Estimated by a model fitted to DFT

Ga (010) bonded to SnO2 (110)
functional: surrogate r²SCAN+rVV10
remark: this method failed a lab check: a work of adhesion's change between two substrates
ideal work of separation: 1.72 J/m2

VB (010) (Cmcm) grown on AlSb (110) (F-43m)
functional: surrogate r²SCAN+rVV10
remark: this method failed a lab check: work of separation
ideal work of separation: 2.87 J/m2

VN (100) (Fm-3m) grown on CuAlTe2 (110) (I-42d)
functional: surrogate r²SCAN+rVV10
remark: this method failed a lab check: work of separation
ideal work of separation: 0.75 J/m2

Ir (100) (Fm-3m) grown on RbCaF3 (110) (Pm-3m)
functional: surrogate r²SCAN+rVV10
remark: this method failed a lab check: work of separation
ideal work of separation: 0.75 J/m2

HfH2 (101) (I4/mmm) grown on Ti3AlN (100) (Pm-3m)
functional: surrogate r²SCAN+rVV10
ideal work of separation: 2.73 J/m2

Mg3NF3 (100) (Pm-3m) grown on CuI (100) (F-43m)
functional: surrogate r²SCAN+rVV10
ideal work of separation: 0.78 J/m2

Tc (0001) (P63/mmc) grown on W (100) (Im-3m)
functional: surrogate r²SCAN+rVV10
ideal work of separation: 5.63 J/m2

CuAu (101) bonded to VB (101)
functional: surrogate r²SCAN+rVV10
remark: this method has passed no lab check, and failed one on pairs that react
ideal work of separation: 3.13 J/m2

NbPd3 (112) (I4/mmm) grown on MoS2 (0001) (P63/mmc)
functional: surrogate r²SCAN+rVV10
remark: this method failed a lab check: work of separation
ideal work of separation: 1.19 J/m2

Bi2Ir2O7 (100) (Fd-3m) grown on TiGa3 (001) (I4/mmm)
functional: surrogate r²SCAN+rVV10
ideal work of separation: 2.86 J/m2

P4/mmm TiAl(001) on Pnma HfSi(110)
functional: surrogate r²SCAN+rVV10
ideal work of separation: 3.53 J/m2

K2MgH4 (001) (I4/mmm) grown on NdOBr (001) (P4/nmm)
functional: surrogate r²SCAN+rVV10
ideal work of separation: 0.21 J/m2

Hf3Te2 (001) (I4/mmm) grown on RbAlF4 (100) (P4/mbm)
functional: surrogate r²SCAN+rVV10
remark: this method failed a lab check: work of separation
ideal work of separation: 0.25 J/m2

W5Si3 (100) (I4/mcm) grown on MoP2 (010) (Cmc21)
functional: surrogate r²SCAN+rVV10
ideal work of separation: 2.16 J/m2

CoAl (110) (Pm-3m) grown on Pd (100) (Fm-3m)
functional: surrogate r²SCAN+rVV10
ideal work of separation: 4.46 J/m2

ZrTe (10-10) (P-6m2) grown on BaZnF4 (110) (Cmc21)
functional: surrogate r²SCAN+rVV10
remark: this method failed a lab check: work of separation
ideal work of separation: 0.49 J/m2

BaNbO3 (111) (Pm-3m) grown on ScAl3 (110) (Pm-3m)
functional: surrogate r²SCAN+rVV10
ideal work of separation: 2.2 J/m2

NbAs2 (20-1) (C2/m) grown on CaZn2P2 (0001) (P-3m1)
functional: surrogate r²SCAN+rVV10
remark: this method failed a lab check: work of separation
ideal work of separation: 0.96 J/m2

NiSi2 (110) (Fm-3m) grown on HfTe2 (0001) (P-3m1)
functional: surrogate r²SCAN+rVV10
ideal work of separation: 0.39 J/m2

Fd-3m LaNi2(100) on Fm-3m Al(100)
functional: surrogate r²SCAN+rVV10
ideal work of separation: 3.12 J/m2

P21/m Nb2Se3(10-1) on Pa-3 PdAs2(110)
functional: surrogate r²SCAN+rVV10
ideal work of separation: 0.63 J/m2

Im-3m W(100) on Pm-3m TaIr3(100)
functional: surrogate r²SCAN+rVV10
ideal work of separation: 6.17 J/m2

Mg (0001) (P63/mmc) grown on PtSi (101) (Pnma)
functional: surrogate r²SCAN+rVV10
ideal work of separation: 2.54 J/m2

Fm-3m Fe3Si(111) on Pm-3m MgPd(111)
functional: surrogate r²SCAN+rVV10
ideal work of separation: 2.99 J/m2